Estimates, from a fitted model

Columns: ML-estimated bandgap [eV]; ML-estimated mean atomic volume [Å³]; ML-estimated thermal conductivity λ [W/(cm K)]; ML-estimated Debye temperature Θ_D [kelvins]
V2TeS3, 0.46 19.1 0.021 251
MgCo$_{1.8}$Ni$_{0.2}$O$_{4}$, 2.0 9.6 0.10 581
SbOsO, 1.1 15.2 0.10 383
Ba$_{5}$Al$_{2}$S$_{8}$, 3.7 27 0.010 248
GdTiAg3Te4, 0.79 28 0.0059 158
Bi$_{3}$PSe$_{2}$O$_{11}$, 3.7 14.4 0.011 258
Pb$_{5}$Al$_{4}$Rb$_{12}$S$_{17}$, 2.5 30 0.0055 165
LiBi$_{0.9}$Ru$_{0.1}$O$_{3}$, 1.7 11.8 0.033 364
Ba0.2Fe0.8Se, 0.54 23 0.013 210
ferrous selenate, 2.4 13.1 0.036 369
InB$_{2}$Sb$_{3}$, 0.68 22 0.12 309
GaN$_{0.9997}$C$_{0.0003}$, 3.4 11.5 1.8 636
SiYb$_{1.2}$Bi$_{10.8}$O$_{20}$ (I23), 3.2 15.4 0.010 249
YGaTeO6, 4.5 12.2 0.065 502
Ru$_{4}$DyNO$_{9}$, 0.41 11.1 0.033 434
Sr2PbWO6, 3.0 14.8 0.014 305
Bi0.002Pt0.003Pb0.999Se0.999, 0.22 29 0.017 164
HfCsI$_{3}$, 0.67 40 0.0048 118
Sc$_{0.02}$Ga$_{0.98}$N, 3.4 11.6 0.64 619
FeAg0.98Cs0.02O2, 1.8 12.6 0.046 331
Mg$_{0.22}$Zn$_{0.78}$O, 3.7 12.0 0.18 454
InSeLaO$_{2}$, 2.2 18.7 0.038 287
NaSi0.53Ge0.47, 1.2 25 0.014 274
NiSnRb$_{2}$Se$_{4}$, 1.0 30 0.0080 158
Au$_{2}$InSe$_{4}$Br, 1.1 26 0.009 145
strontium scandate, 5.5 12.6 0.045 582
Bi$_{2}$InO$_{4}$Cl, 2.4 16.2 0.021 280
Cd3N2, 0.41 15.5 0.065 279
Mg$_{2}$BaS$_{2}$, 2.3 24 0.15 309
Ca$_{3}$SiSb$_{2}$Se$_{8}$, 1.4 26 0.0060 209
Ga$_{3}$LiK$_{2}$S$_{6}$, 3.7 23 0.021 273
InAuBr3, 2.6 31 0.0048 108